# Approximate values from a learned model (not simulated directly)

[ML-r²SCAN] orthorhombic Ni2Pd3Au in Cmmm: spin polarisation of current = 49 %
[ML-r²SCAN] trigonal BaSrCu2Ge2 in P-3m1: spin polarisation of current = -6 %
[ML-r²SCAN] monoclinic NiIr2Pt3Rh9 in P2/m: spin polarisation of current = -9 %
[ML-r²SCAN] Mn2Zn4Si12NiRh3 in Pca21: spin polarisation of current = 7 %
[ML-r²SCAN] tetragonal CoZrMo in I4mm: spin polarisation of current = 3 %
[ML-r²SCAN] orthorhombic Co6RhPt5 in C222_1: spin polarisation of current = 52 %
[ML-r²SCAN] tetragonal Au5Ni4 in I4/mmm: spin polarisation of current = 51 %
[ML-r²SCAN] tetragonal V4Co3Rh in P4/mmm: spin polarisation of current = 9 %